Sc5Si3 on Si(110), with segregated La | ML-r2SCAN with HSE06 band edges (remark: this method failed a lab check) | electron barrier 0.24 eV
ErGa3 contact on SiGe(110) | ML-r2SCAN with HSE06 band edges (remark: this method failed a lab check; 4f levels left out) | electron barrier 0.67 eV
ScB2 contact on SiGe(110) | ML-r2SCAN with HSE06 band edges (remark: this method failed a lab check) | electron barrier 0.65 eV
ZrRh3 contact on β-Ga2O3(001) | ML-r2SCAN with HSE06 band edges (remark: this method failed a lab check) | electron barrier 0.23 eV
MoSi2 on ZnO(000-1) | ML-r2SCAN with HSE06 band edges (remark: this method failed a lab check) | electron barrier 0.04 eV
ZrCu5 contact on Si(001), with Te segregation | ML-r2SCAN with HSE06 band edges (remark: this method failed a lab check) | electron barrier 0.24 eV
PdSb2 contact on β-Ga2O3(001) | ML-r2SCAN with HSE06 band edges (remark: this method failed a lab check) | electron barrier 1.08 eV
TiNi contact on BeTe(110) | ML-r2SCAN with HSE06 band edges (remark: this method failed a lab check) | electron barrier 1.38 eV
TiIr contact on SiGe(001) | ML-r2SCAN with HSE06 band edges (remark: this method failed a lab check) | electron barrier 0.57 eV
CoSi2 contact on diamond(110) | ML-r2SCAN with HSE06 band edges (remark: this method failed a lab check) | electron barrier 4.42 eV
Rh3Se8 contact on In2AsP(001) | ML-r2SCAN with HSE06 band edges (remark: this method failed a lab check) | electron barrier -0.04 eV
Ta5As4 contact on GaN(0001) | ML-r2SCAN with HSE06 band edges (remark: this method failed a lab check) | electron barrier 0.65 eV
VAu2 contact on Ga2AsSb(001) | ML-r2SCAN with HSE06 band edges (remark: this method failed a lab check) | electron barrier 0.20 eV
NiGe contact on O-terminated diamond(001) | ML-r2SCAN with HSE06 band edges (remark: this method failed a lab check) | electron barrier 3.32 eV
ScRe2 contact on AlAs(001) | ML-r2SCAN with HSE06 band edges (remark: this method failed a lab check) | electron barrier 0.61 eV
SrVO3 on β-Ga2O3(001) | ML-r2SCAN with HSE06 band edges (remark: this method failed a lab check) | electron barrier 0.51 eV
Ir2Si contact on InP(001) | ML-r2SCAN with HSE06 band edges (remark: this method failed a lab check) | electron barrier 0.40 eV
PtSn2 contact on ZnO(10-10) | ML-r2SCAN with HSE06 band edges (remark: this method failed a lab check) | electron barrier 0.01 eV
ZrCr2 on Si(001), with segregated Al | ML-r2SCAN with HSE06 band edges (remark: this method failed a lab check) | electron barrier 0.40 eV
V5Si3 contact on O-terminated diamond(111) | ML-r2SCAN with HSE06 band edges (remark: this method failed a lab check) | electron barrier 3.13 eV
CaSn3 on 4H-SiC(0001) | ML-r2SCAN with HSE06 band edges (remark: this method failed a lab check) | electron barrier 1.40 eV
YTe contact on diamond(111) | ML-r2SCAN with HSE06 band edges (remark: this method failed a lab check) | electron barrier 4.03 eV
NbPd3 contact on α-Ga2O3(0001) | ML-r2SCAN with HSE06 band edges (remark: this method failed a lab check) | electron barrier 0.83 eV
NiAs2 contact on InAlAs2(110) | ML-r2SCAN with HSE06 band edges (remark: this method failed a lab check) | electron barrier 0.65 eV
Ta2AlC contact on H-terminated diamond(111) | ML-r2SCAN with HSE06 band edges (remark: this method failed a lab check) | electron barrier 4.84 eV
YAu on BAs(001) | ML-r2SCAN with HSE06 band edges (remark: this method failed a lab check) | electron barrier 1.06 eV
PdSn3 contact on SiGe(001) | ML-r2SCAN with HSE06 band edges (remark: this method failed a lab check) | electron barrier 0.77 eV
GdB2 contact on 3C-SiC(110) | ML-r2SCAN with HSE06 band edges (remark: this method failed a lab check; 4f levels left out) | electron barrier 0.68 eV
HfZn2 contact on O-terminated diamond(110) | ML-r2SCAN with HSE06 band edges (remark: this method failed a lab check) | electron barrier 3.43 eV
Ba on BeTe(001) | ML-r2SCAN with HSE06 band edges (remark: this method failed a lab check) | electron barrier 1.02 eV
AuPb2 contact on AlGaN2(000-1) | ML-r2SCAN with HSE06 band edges (remark: this method failed a lab check) | electron barrier 2.96 eV
Sc2Sb contact on CdS(0001) | ML-r2SCAN with HSE06 band edges (remark: this method failed a lab check) | electron barrier -0.42 eV